α-W(110)/Bi12SiO20(110) interface | ML-r²SCAN+rVV10 with HSE06 band edges (remark: this method failed a lab check) | electron barrier height 1.34 eV
titanium disilicide(11-20) surface [P6422] | ML-DFT (r2SCAN) | E_surf 1.89 J m-2
amorphous Sn15In3Te82 | ML-DFT (r2SCAN) (remark: a learned potential made the glass) | static relative permittivity εr 41.8
V2AlC on AlN(0001) | ML-r²SCAN with HSE06 band edges (remark: this method failed a lab check) | electron barrier height 2.61 eV
MgSiTe3 [P-3] | ML-r²SCAN+rVV10 | shear modulus μ 14.3 GPa
junction between Al0.75Ga0.25As0.25Sb0.75 and In0.375Al0.3125Ga0.3125As (substrate: GaAs(001)) | ML-HSE06 + SOC (remark: this method failed a lab check) | VBO (Al0.75Ga0.25As0.25Sb0.75 − In0.375Al0.3125Ga0.3125As) 0.66 eV
Re(10-10)/ML TiS3 contact | ML-r²SCAN+rVV10 with HSE06 band edges (remark: this method failed a lab check) | electron barrier height 0.07 eV
FrPb(CO3)F [P-6m2] | ML-DFT (r2SCAN) | electron effective mass m* 0.63 m_0
Ti2ReO6(10-2) surface [P21/c] | ML-DFT (r2SCAN) | E_vac − E_VBM 5.68 eV
Mn8BeZn7Ni8P16 [P42/nmc] | ML-r²SCAN+rVV10 | enthalpy of formation -0.45 eV atom⁻¹
RbPrHgGeTe6 [P212121] | ML-r²SCAN+rVV10 | average linear thermal expansivity at T = 300 K 18.2 ppm/°C
CuNbOs(010) surface [Cmcm] | ML-DFT (r2SCAN) | workfunction 4.67 eV
Ti5Ga2Al [I4/mmm] | ML-DFT (r2SCAN) | estimated bandgap 0.00 eV
CrC(CH)2 [C2/c], at 300 K | ML-r²SCAN+U+rVV10 | lattice contribution to thermal conductivity in the isotopically pure limit 17.8 W/mK
junction between GaAs and In0.5Al0.125Ga0.375As (substrate: GaAs0.625Sb0.375(001)) | ML-HSE06 + SOC (remark: this method failed a lab check) | VBO (GaAs − In0.5Al0.125Ga0.375As) 0.16 eV
ScRa2O6 [P21/c] | ML-DFT (r2SCAN) | enthalpy of formation -2.32 eV atom⁻¹
WMo4Al(91-1) surface [C2/m] | ML-DFT (r2SCAN) | hydrogen adsorption energy calculated with the r²SCAN functional -0.98 eV
CsGaS4 [P4/nbm] | ML-r²SCAN+rVV10 | shear modulus μ 13.8 GPa
Sc4Ga3Al [R-3m] | ML-DFT (r2SCAN) | enthalpy of formation -0.59 eV atom⁻¹
cesium beryllium phosphate [Pnma], Vac_Cs^× center, Cs-rich limit | ML-DFT (r2SCAN) | E_form 5.92 eV
Mg2BeSe3 [Cc], Ge_Se center, at the allowed chemical potentials that minimize its formation energy | ML-r²SCAN+rVV10 with HSE06 band edges (remark: further charges may be stable) | E_form (EF at midgap) 2.76 eV
VSi2O6 [C2/c] | ML-r²SCAN and HSE06 | static dielectric constant ε0 8.9
melt-quenched amorphous Si23.3Zn11.1Sn2.6O63 | ML-r²SCAN+rVV10 (remark: a learned potential made the glass) | dens. 3.24 g/cm3
Pt9Ag17Sb(13-41) surface [R3m] | ML-RPBE | Ead of H using RPBE -0.35 eV